The numbers that follow are not calculations or measurements: all are machine-learned estimates of what the specified method would give. Some random noise has been added.

The predicted binding energy (positive if they attract) (between neutral defects) for interstitial F next to interstitial Nb in 3C-SiC (F-43m), using ML-estimated DFT-HSE06, is 2.82 eV.
Here the binding energy (positive if they attract) (between neutral defects) for the boron-lanthanum pair (B(In)–La(In)) in IGZO (P2/m, alloy with ordered site occupancy) is given by ML-estimated DFT-HSE06 as about 1.5 eV.
With ML-estimated DFT-HSE06, the pair binding energy for neutral defects (positive if bound) for the (Cl(N) + Co(i)) complex in hexagonal BN is 3.60 eV.
The binding energy (energy released on pairing) for neutral pair from neutral constituents that ML-estimated DFT-HSE06 assigns to a carbon substitutional on gallium paired with interstitial gold in gallium arsenide is 1.44 eV.
For the first-neighbour pair formed by the H_S substitutional defect and barium at a site normally held by W in single-layer WS$_{2}$, ML-estimated DFT-HSE06 gives the pair stabilization energy (energy saved by combining two neutral defects into a neutral complex) as 2.91 eV.
